At the ML-r2SCAN with HSE06's shift level, amorphous Si29Se71 (at.%) (remark: a learned potential made the glass; this method failed a lab check) shows a predicted band gap energy by the Tauc method of 2.35 eV.

According to ML-r2SCAN with HSE06's shift, amorphous Ta2O5–GeO2–Bi2O3 (64.1 mol% Ta2O5, 29.1 mol% GeO2, 6.8 mol% Bi2O3) (remark: a learned potential made the glass; this method failed a lab check) has a predicted band gap energy by the Tauc method of 4.66 eV.

According to ML-r2SCAN with HSE06's shift, amorphous In36As36Te15Se13 (at.%) (remark: a learned potential made the glass; this method failed a lab check) has a predicted band gap energy by the Tauc method of 0.60 eV.

At the ML-r2SCAN with HSE06's shift level, amorphous P37In32La16Ni15 oxide (remark: a learned potential made the glass; this method failed a lab check) shows a predicted band gap energy by the Tauc method of 4.62 eV.

At the ML-r2SCAN with HSE06's shift level, amorphous Al75Ba25 oxynitride with 32% N (remark: a learned potential made the glass; this method failed a lab check) shows a predicted band gap energy by the Tauc method of 3.98 eV.

According to ML-r2SCAN with HSE06's shift, amorphous Hf0.63Ba0.33P0.04O1.34N0.24 (remark: a learned potential made the glass; this method failed a lab check) has a predicted band gap energy by the Tauc method of 4.10 eV.

At the ML-r2SCAN with HSE06's shift level, amorphous La2O3–HfO2–Ta2O5 (31.9 mol% La2O3, 58.2 mol% HfO2, 9.9 mol% Ta2O5) (remark: a learned potential made the glass; this method failed a lab check) shows a predicted band gap energy by the Tauc method of 5.22 eV.

At the ML-r2SCAN with HSE06's shift level, amorphous Zn0.8Si0.2O0.14N0.71 (remark: a learned potential made the glass; this method failed a lab check) shows a predicted band gap energy by the Tauc method of 2.31 eV.

According to ML-r2SCAN with HSE06's shift, amorphous Si29Te44Se27 (remark: a learned potential made the glass; this method failed a lab check) has a predicted band gap energy by the Tauc method of 1.35 eV.

At the ML-r2SCAN with HSE06's shift level, amorphous La2O3–ZrO2–HfO2–Lu2O3 (47.3 mol% La2O3, 26 mol% ZrO2, 21.4 mol% HfO2, 5.3 mol% Lu2O3) (remark: a learned potential made the glass; this method failed a lab check) shows a predicted band gap energy by the Tauc method of 5.17 eV.

According to ML-r2SCAN with HSE06's shift, amorphous HfO2–La2O3 (99 mol% HfO2, 1 mol% La2O3) (remark: a learned potential made the glass; this method failed a lab check) has a predicted band gap energy by the Tauc method of 5.46 eV.

At the ML-r2SCAN with HSE06's shift level, amorphous Al2O3–ZrO2–HfO2–SiO2 (33.3 mol% Al2O3, 30.7 mol% ZrO2, 25.3 mol% HfO2, 10.7 mol% SiO2) (remark: a learned potential made the glass; this method failed a lab check) shows a predicted band gap energy by the Tauc method of 5.55 eV.

At the ML-r2SCAN with HSE06's shift level, amorphous Bi33S29Zn21In17 oxide (remark: a learned potential made the glass; this method failed a lab check) shows a predicted band gap energy by the Tauc method of 4.08 eV.

According to ML-r2SCAN with HSE06's shift, amorphous Y2O3–Bi2O3–Al2O3 (88 mol% Y2O3, 7 mol% Bi2O3, 5 mol% Al2O3) (remark: a learned potential made the glass; this method failed a lab check) has a predicted band gap energy by the Tauc method of 4.22 eV.

At the ML-r2SCAN with HSE06's shift level, amorphous Si0.69Y0.26Al0.05O0.13N1.15 (remark: a learned potential made the glass; this method failed a lab check) shows a predicted band gap energy by the Tauc method of 4.06 eV.

According to ML-r2SCAN with HSE06's shift, amorphous La2O3–ZrO2–HfO2 (28.2 mol% La2O3, 41 mol% ZrO2, 30.8 mol% HfO2) (remark: a learned potential made the glass; this method failed a lab check) has a predicted band gap energy by the Tauc method of 5.28 eV.

At the ML-r2SCAN with HSE06's shift level, amorphous Ta2O5–GeO2 (70.9 mol% Ta2O5, 29.1 mol% GeO2) (remark: a learned potential made the glass; this method failed a lab check) shows a predicted band gap energy by the Tauc method of 4.76 eV.

According to ML-r2SCAN with HSE06's shift, amorphous Si0.7Ba0.3O1.37N0.22 (remark: a learned potential made the glass; this method failed a lab check) has a predicted band gap energy by the Tauc method of 5.42 eV.

At the ML-r2SCAN with HSE06's shift level, amorphous Hf61Cr39 oxide (remark: a learned potential made the glass; this method failed a lab check) shows a predicted band gap energy by the Tauc method of 3.82 eV.

At the ML-r2SCAN with HSE06's shift level, amorphous CaO–SiO2–Al2O3 (60.1 mol% CaO, 36.3 mol% SiO2, 3.6 mol% Al2O3) (remark: a learned potential made the glass; this method failed a lab check) shows a predicted band gap energy by the Tauc method of 5.90 eV.

According to ML-r2SCAN with HSE06's shift, amorphous As3Te17Se80 (at.%) (remark: a learned potential made the glass; this method failed a lab check) has a predicted band gap energy by the Tauc method of 1.08 eV.

According to ML-r2SCAN with HSE06's shift, amorphous Lu2O3–Al2O3–SrO (50.9 mol% Lu2O3, 24.6 mol% Al2O3, 24.6 mol% SrO) (remark: a learned potential made the glass; this method failed a lab check) has a predicted band gap energy by the Tauc method of 5.10 eV.

According to ML-r2SCAN with HSE06's shift, amorphous Si81Al12Zr7 oxynitride with 34% N (remark: a learned potential made the glass; this method failed a lab check) has a predicted band gap energy by the Tauc method of 4.25 eV.

According to ML-r2SCAN with HSE06's shift, amorphous Ge32As23Te3Se42 (at.%) (remark: a learned potential made the glass; this method failed a lab check) has a predicted band gap energy by the Tauc method of 1.05 eV.

At the ML-r2SCAN with HSE06's shift level, amorphous Hf0.88Sr0.12O0.84N0.69 (remark: a learned potential made the glass; this method failed a lab check) shows a predicted band gap energy by the Tauc method of 3.32 eV.

According to ML-r2SCAN with HSE06's shift, amorphous SiO2–SrO–Y2O3 (64.6 mol% SiO2, 29.6 mol% SrO, 5.8 mol% Y2O3) (remark: a learned potential made the glass; this method failed a lab check) has a predicted band gap energy by the Tauc method of 6.36 eV.

According to ML-r2SCAN with HSE06's shift, amorphous Ge23Te31S46 (at.%) (remark: a learned potential made the glass; this method failed a lab check) has a predicted band gap energy by the Tauc method of 1.14 eV.

At the ML-r2SCAN with HSE06's shift level, amorphous Ag6Ge9Se38S47 (at.%) (remark: a learned potential made the glass; this method failed a lab check) shows a predicted band gap energy by the Tauc method of 1.41 eV.

At the ML-r2SCAN with HSE06's shift level, amorphous Ge34Se26S26As14 (remark: a learned potential made the glass; this method failed a lab check) shows a predicted band gap energy by the Tauc method of 1.42 eV.

According to ML-r2SCAN with HSE06's shift, amorphous Ga7Si14Te24Se55 (at.%) (remark: a learned potential made the glass; this method failed a lab check) has a predicted band gap energy by the Tauc method of 1.10 eV.

At the ML-r2SCAN with HSE06's shift level, amorphous SiO2–P2O5–B2O3 (55.1 mol% SiO2, 24.6 mol% P2O5, 20.3 mol% B2O3) (remark: a learned potential made the glass; this method failed a lab check) shows a predicted band gap energy by the Tauc method of 7.73 eV.

According to ML-r2SCAN with HSE06's shift, amorphous La2O3–Nb2O5 (74 mol% La2O3, 26 mol% Nb2O5) (remark: a learned potential made the glass; this method failed a lab check) has a predicted band gap energy by the Tauc method of 4.67 eV.